Note: every value here is a machine-learned estimate of the named method's result; none was calculated or measured. Some random noise has been added.

Applied to Pt(001) on wolframite-type InTaO4(010) with 13.1 Cl atoms per square nanometre trapped beneath the film (remark: this method failed a lab check: a work of adhesion's change between two substrates), surrogate r2SCAN+rVV10 gives the work of separation as 0.4 J/m2.
If surrogate HSE06 is used for Ge (Fd-3m) with Mn at a site normally held by Ge sitting right next to an extra O atom between lattice sites (remark: all defects neutral), the resulting pairwise binding energy is 0.7 eV.
For a system consisting of the amorphous Zr0.9Al0.1O1.95/Si(001) interface with Sc at an interstitial site (remark: an idealized interface; a learned potential made the glass), the surrogate r2SCAN segregation energy (best interface site versus semiconductor bulk, negative values favour pile-up) is -3.25 eV.
For the Zr_i defect and Mo substituting for Sr in adjacent positions in the SrTiO3 (I4/mcm) lattice, we find the surrogate HSE06 pairing energy (isolated neutral defects minus neutral pair, positive if bound) to be 3.99 eV.
Estimated neutral-pair binding energy for one Li atom in place of a host Si atom next to vanadium on the Ge sublattice in SiGe, ordered as zinc blende (the real alloy is random) (surrogate HSE06): 2.19 eV.
For the Zn_i defect paired with substitutional Sc on the Ge site at nearest-neighbour distance in SiGe, ordered as zinc blende (the real alloy is random) (remark: all defects neutral), we find the surrogate HSE06 pair binding energy to be about 3.3 eV.
Question: For the Zr5Ge3 (Mn5Si3 type)/Si(110) interface with an interstitial H atom (remark: an idealized interface), what is the segregation energy in surrogate r2SCAN? Answer: -1.4 eV.
Surrogate HSE06 total neutral-cluster binding energy for a dopant-vacancy complex of composition B3SV in Ge: 2.3 eV.
Surrogate r2SCAN | a single Na interstitial at the Ge(001) face beneath a layer of Ca5Si3 (relaxed from COD 1525743) (remark: an idealized interface) | dopant segregation energy | -0.69 eV
Note on a single Ti interstitial directly beside a single Al interstitial in hexagonal La2O3: neutral complex binding energy with surrogate HSE06 is 0.4 eV.
We consider the 1NN complex of substitutional Te on the F site with a single Ca vacancy in fluorite CaF2, for which the surrogate HSE06 pair dissociation energy (energy needed to split the neutral pair into isolated neutral defects) is 6.5 eV.
